Machine-learning estimates, not calculations

| crystal | space group | case | method | remark | result |
|---|---|---|---|---|---|
| θ-Al2O3 | C2/m | P–Zn complex (P_O–Zn_Al) | ML-estimated HSE06 | - | binding energy E_b (energy released on pairing) for (P_O-Zn_Al)^{0} formed from P_O^{+} + Zn_Al^{-} 1.02 eV |
| diamond cubic Si | - | Ag–Cu complex (Ag_Si–Cu_i) | ML-estimated HSE06 | - | binding energy E_b (energy released on pairing) for Fermi energy at the conduction band edge 1.25 eV |
| wurtzite AlN | - | Fe–vacancy complex (Fe_Al–V_Al) | estimated HSE06 | - | binding energy E_b (energy released on pairing) for neutral pair from neutral constituents 0.27 eV |
| monoclinic HfO2 | P2_1/c | pair made of a Hf vacancy and vanadium at an interstitial site | ML-HSE06 | shallow levels aren't counted | trap depth E_c − E_t (3−/4−) 0.24 eV |
| tetragonal ZrO2 | P4_2/nmc | diffusion of interstitial Bi, +1 charge state | ML-estimated r2SCAN | - | migration barrier 1.4 eV |
| TaC | Fm-3m | Si migration by the vacancy mechanism, rock-salt, on Ta's site, paired with a vacancy of Ta | estimated r2SCAN | - | migration barrier 4.7 eV |
| α-quartz SiO2 | P3221 | Hf on Si's site next to K on Si's site | ML-HSE06 | - | binding energy E_b (energy released on pairing) for (Hf_Si-K_Si)^{+} formed from Hf_Si^{0} + K_Si^{+} 1.05 eV |
| hexagonal BN | - | S–Sc complex (S_N–Sc_B) | ML-estimated HSE06 | shallow levels aren't counted | trap level E_t − E_v (+/0) 3.64 eV |
| C | Fd-3m | Ge–Zn complex (Ge_C–Zn_C) | ML-predicted HSE06 | - | binding energy E_b (energy released on pairing) for Fermi energy at mid-gap 0.99 eV |
| zinc blende BAs | F-43m | diffusion of interstitial N, neutral | estimated HSE06 | - | migration barrier 1.57 eV |
| anatase TiO2 | I41/amd | Fe on Ti's site next to Zr on Ti's site | surrogate HSE06 | - | binding energy E_b (energy released on pairing) for (Fe_Ti-Zr_Ti)^{0} formed from Fe_Ti^{0} + Zr_Ti^{0} 0.05 eV |
| Si2N2O | Cmc21 | F on N's site next to Nb on Si's site | ML-predicted HSE06 | - | binding energy E_b (energy released on pairing) for (F_N-Nb_Si)^{2-} formed from F_N^{-} + Nb_Si^{-} 1.18 eV |